# Output of a DFT surrogate for possibly hypothetical materials (not simulated directly)

Ca2In2Te4S in P-3m1
functional: ML-r2SCAN and r2SCAN+rVV10
clamped-ion dielectric permittivity ε(∞): 6.98

Ba3NbF10 in Cmcm
functional: ML-r2SCAN and HSE06
clamped-ion dielectric permittivity ε(∞): 2.41

LuWO4Br in Cmm2
functional: ML-DFT-HSE06
clamped-ion dielectric permittivity ε(∞): 3.41

Cd7SrCaSi12O15(CN2)6N8 in P1
functional: ML-PBE0
clamped-ion dielectric permittivity ε(∞): 2.95

CaNiP2O7 in Imm2
functional: ML-DFT-HSE06
clamped-ion dielectric permittivity ε(∞): 2.83

YWN3 in P2_1/m
functional: ML-DFT-r2SCAN
clamped-ion dielectric permittivity ε(∞): 6.79

Li2SrCaAl6N8 in P4_2/m
functional: ML-DFT-r2SCAN
clamped-ion permittivity ε∞ computed with the r2SCAN functional: 4.62

Ga2TeSeS in Cc
functional: ML-DFT-r2SCAN
clamped-ion permittivity ε∞ computed with the r2SCAN functional: 7.00

VCo2SbO8 in C2/m
functional: ML-DFT-r2SCAN
clamped-ion dielectric permittivity ε(∞): 7.46

TlFeO3 in Pnma
functional: ML-r2SCAN+U and HSE06
clamped-ion dielectric permittivity ε(∞): 6.53

AlIrO3 in R3c
functional: ML-DFT-r2SCAN
clamped-ion dielectric permittivity ε(∞): 6.84

Tc2GaInSi2 in C2
functional: ML-HSEsol
clamped-ion dielectric permittivity ε(∞): 21.0

Li6AsSe5I in Cc
functional: ML-DFT-r2SCAN
clamped-ion dielectric permittivity ε(∞): 4.56

Pb2UO5 in P2_1/c
functional: ML-DFT-HSE06
clamped-ion dielectric permittivity ε(∞): 4.81

Ca3InAl9O18 in Pm
functional: ML-DFT-HSE06
clamped-ion dielectric permittivity ε(∞): 2.94

SrPtTeO6 in P312
functional: ML-DFT-r2SCAN
clamped-ion dielectric permittivity ε(∞): 4.04